At the ML-r²SCAN level, Y3PtAl3 in C2/m shows a ρ_0 × λ of 24.7 ×10⁻¹⁶ Ω m². At the ML-r²SCAN level, Sr2W4Si5 in Ibam shows a ρ_0 × λ of 31.8 ×10⁻¹⁶ Ω m². At the ML-r²SCAN+rVV10 level, V2Se in I41/amd shows a ρ_0 × λ of 29.0 ×10⁻¹⁶ Ω m². At the ML-r²SCAN level, Hf2PdRhCu2Al2 in P-4m2 shows a ρ_0 × λ of 14.2 ×10⁻¹⁶ Ω m².